Surrogate-model predictions

With ML-r²SCAN+rVV10, we obtain for Si3Ge (110) [diamond structure (100)] on top of MoO3 (100) a work of separation W_sep of 2 J/m^2.
With ML-r²SCAN+rVV10, we obtain for ZrW2 (111) on top of TmIn3 (111) a work of separation W_sep of 3.7 J/m^2.
With ML-r²SCAN+rVV10, we obtain for Zr2Ni (110) on top of LaZn5 (11-21) a work of separation W_sep of 2.9 J/m^2.
With ML-r²SCAN+rVV10, we obtain for Tl(0001) on LiYF4(101) (scheelite structure) (remark: this method failed a lab check: a work of adhesion's change between two substrates) a work of separation W_sep of 0.3 J/m^2.
With ML-r²SCAN+rVV10, we obtain for R-3m RbSmO2(0001) on P63mc CdBr2(0001) a work of separation W_sep of 0.3 J/m^2.
With ML-r²SCAN+rVV10, we obtain for Pm-3m SmRh(100) on I41/amd Mo2N(101) a work of separation W_sep of 4.7 J/m^2.
Calculations on Nb (100) on top of AgTaF6 (001) with ML-r²SCAN+rVV10 (remark: this method failed a lab check: work of separation) yield a work of separation W_sep of 1.8 J/m^2.
With ML-r²SCAN+rVV10, we obtain for C2/m Pt3Si(11-1) on Pnma AlO2H(100) (remark: this method failed a lab check: work of separation) a work of separation W_sep of 0.5 J/m^2.
Calculations on Pb (110) on top of Hf3Si2 (110) with ML-r²SCAN+rVV10 yield a work of separation W_sep of 2.5 J/m^2.
Calculations on RbPrSe2 (10-11) on top of Ca2GeO4 (100) with ML-r²SCAN+rVV10 yield a work of separation W_sep of 0.7 J/m^2.
With ML-r²SCAN+rVV10, we obtain for Fm-3m Au(110) on Cmcm YGe3(010) a work of separation W_sep of 3.1 J/m^2.
Calculations on SiS2 (110) on top of InVO4 (011) with ML-r²SCAN+rVV10 yield a work of separation W_sep of 0.2 J/m^2.
Calculations on CoB (210) on top of CaP (10-10) with ML-r²SCAN+rVV10 (remark: this method failed a lab check: work of separation) yield a work of separation W_sep of 2.1 J/m^2.
With ML-r²SCAN+rVV10, we obtain for Pnma PtGe(011) on I-4 ZnGa2Se4(100) (remark: this method failed a lab check: work of separation) a work of separation W_sep of 0.6 J/m^2.
With ML-r²SCAN+rVV10, we obtain for Ni2In3 (01-11) on top of BaHI (001) (remark: this method failed a lab check: work of separation) a work of separation W_sep of 0.3 J/m^2.
With ML-r²SCAN+rVV10, we obtain for hexagonal Co (10-10) on top of Ag (100) a work of separation W_sep of 2.5 J/m^2.